Q: What does ML-r2SCAN give for Ba2Na3CaB7O15 (space group R-3c, No. 167)?
A: The ion-clamped dielectric constant is 2.61.

Task: estimate the ML-r2SCAN result for Ca3SbF3 (space group P21/m).
Answer: ion-clamped dielectric constant 5.17

Task: estimate the ML-r2SCAN result for Ag6TeS2 (space group C2/c).
Answer: ion-clamped dielectric constant 10.3

Task: estimate the ML-r²SCAN and HSE06 result for Na2La4ZnRh2O13 (space group P-1, No. 2).
Answer: ion-clamped dielectric constant 6.07

Q: What does ML-r2SCAN give for niobium oxytrifluoride (space group Imm2, No. 44)?
A: The ion-clamped dielectric constant is 3.06.

Q: What does ML-r2SCAN give for Al8Co7AsO25 (space group Pmn21, No. 31)?
A: The ε_elec from r2SCAN is 5.71.

Q: What does ML-r2SCAN give for Na2BiSbO6 (space group R3, No. 146)?
A: The ε_elec from r2SCAN is 3.70.

Task: estimate the ML-r2SCAN result for Ta2Sb24O41 (space group P222, No. 16).
Answer: ion-clamped dielectric constant 5.32

Q: What does ML-r2SCAN give for Ba2InSbTe5 (space group Pnma, No. 62)?
A: The ion-clamped dielectric constant is 10.2.

Q: What does ML-r2SCAN give for Li2AlNb2VO10 (space group I4/m, No. 87)?
A: The ion-clamped dielectric constant is 4.58.

Q: What does ML-r2SCAN give for BiSbTeO6 (space group P21, No. 4)?
A: The ε_elec from r2SCAN is 4.88.

Task: estimate the ML-r2SCAN result for Sc2HfO5 (space group Cmcm).
Answer: ion-clamped dielectric constant 3.86